Surrogate-model predictions

[ML-r2SCAN+rVV10] CaAgP(0001) grown on Rb2PtS2(011): ideal work of separation = 0.79 J m⁻²
[ML-r2SCAN+rVV10] P63/mmc Mo2GaC(10-10) on P-43m Cu3TaS4(110) (remark: this method failed a lab check: work of separation): ideal work of separation = 0.99 J m⁻²
[ML-r2SCAN+rVV10] Fe(111) grown on Al(100): ideal work of separation = 3.98 J m⁻²
[ML-r2SCAN+rVV10] Sr(111)–Sn-terminated Zr2SnC(0001) interface (remark: this method has passed no lab check, and failed one on pairs that react): ideal work of separation = 2.07 J m⁻²
[ML-r2SCAN+rVV10] LaRh2(110) grown on FeCo(110): ideal work of separation = 3.53 J m⁻²
[ML-r2SCAN+rVV10] P21/m TaSe3(001) on P213 RuGe(110) (remark: this method failed a lab check: work of separation): ideal work of separation = 1.02 J m⁻²
[ML-r2SCAN+rVV10] Ca3SnO(100) grown on AlF3(01-12): ideal work of separation = 1.24 J m⁻²
[ML-r2SCAN+rVV10] P6/mmm VB2(10-11) on P63/m Si3N4(10-10) (remark: this method failed a lab check: work of separation): ideal work of separation = 2.67 J m⁻²